Tb2BeSiO6 in P3m1, No. 156 | ML-r²SCANh | electronic dielectric constant: 3.5
PbNb3F9 in P-1 | ML-DFT-r2SCAN | r2SCAN electronic dielectric constant: 3.5
Sb2SSe2 in C2, No. 5 | ML-HSE06, on the structure from r²SCAN+rVV10 | high-frequency dielectric constant (HSE06): 12
Li3In8Cu4AgSe16 in I-42m, No. 121 | ML-DFT-r2SCAN | r2SCAN electronic dielectric constant: 8
LiNd2BiO6 in P21/c, No. 14 | ML-r²SCAN and HSE06 | electronic dielectric constant: 4.2
TaBe10Zn4N11 in C2/m, No. 12 | ML-DFT-r2SCAN | r2SCAN electronic dielectric constant: 5.6
iron(II) tantalate (FeTa2O6) in P321, No. 150 | ML-DFT-HSE06 | electronic dielectric constant: 5.0
Ba5HgPb8WO25 in Pm | ML-PBE0 | electronic dielectric constant: 4.7